Machine-learning estimates, not calculations

{"formula": "Sc5Ge3(10-10)/Al5C3N(0001)", "xc": "surrogate r²SCAN+rVV10", "remark": "this method failed a lab check: work of separation", "W_sep [J/m2]": 1.7}
{"formula": "P4/mmm NbIr(110) on F-43m BeTe(100)", "xc": "surrogate r²SCAN+rVV10", "remark": "this method failed a lab check: work of separation", "W_sep [J/m2]": 2.5}